1. tetragonal AgCuCdSiO$_{4}$ (I-4, no. 82), Mg$_{Cu}$: ML-HSE06 (remark: further charges may be stable) transition level above valence band (+1/0) 1.20 eV
2. triclinic KNa$_{4}$NbO$_{5}$ (P-1, no. 2), V$_{O}$: ML-r²SCAN with HSE06 band edges (remark: further charges may be stable) transition level above valence band (+1/0) 3.37 eV